Calculated results with some random noise added

When an extra H atom between lattice sites as a nearest neighbour of Cu on the Ga sublattice in zinc-blende GaAs is calculated with approximate HSE06, the charge-conserving binding energy for Cu_Ga(-1) + H_i(+1) → Cu_Ga–H_i(0) is 0.92 eV. We ran approximate HSE06 on Ge on Ga's site next to interstitial O in beta-Ga2O3 (space group C2/m) and found that its E_B (neutral) is 1.26 eV. When a complex of silicon substituting for hafnium and yttrium on the hafnium site in monoclinic HfO2 is calculated with approximate HSE06 (remark: the host may rearrange around Si_Hf–Y_Hf(+1)), the +2/+1 level, VBM-referenced is 0.15 eV. We ran approximate HSE06 on substitutional Al on the Si sublattice paired with substitutional Sn on the Si sublattice in low quartz (SiO2) and found that its transition level above valence band (0/-1) is 1.39 eV. We ran approximate HSE06 on a nearest-neighbor pair of interstitial H and W replacing an In atom in bixbyite In2O3 and found that its binding energy (positive if they attract) (Fermi level at mid-gap) is -0.85 eV. We ran approximate hybrid DFT (HSE06) on Cl on C's site next to vanadium (V, which isn't a vacancy) on Si's site in 4H-SiC (space group P63mc) and found that its E_bind (energy released on pairing) for Cl_C¹⁺ + vanadium_Si¹⁻ ⇌ (Cl_C-vanadium_Si)⁰ is 1.66 eV. We ran approximate HSE06 on Ge on Zr's site next to Nb on Zr's site in monoclinic ZrO2 (space group P21/c) and found that its binding energy (positive if they attract) (Ge_Zr(-2) + Nb_Zr(+1) → Ge_Zr–Nb_Zr(-1)) is 1.17 eV. We ran approximate HSE06 on P on Si's site next to Ti on Si's site in beta-Si3N4 (remark: some electrons of P_Si–Ti_Si(-3) may be the host's own; some electrons of P_Si–Ti_Si(-4) may be the host's own; P_Si–Ti_Si(-4) may not be converged) and found that its ε(-3/-4) above the valence band maximum is 5.71 eV.